Estimated by a model fitted to DFT

GaP (F-43m), migration of interstitial Si, zinc-blende, charge +2
functional: ML-r2SCAN
rate-limiting migration barrier: 1.19 eV